Calculated results with some random noise added

monoclinic HfO2 (P21/c), O vacancy paired with the O vacancy; approximate HSE06; ε(+1/0) above the valence band maximum 4.51 eV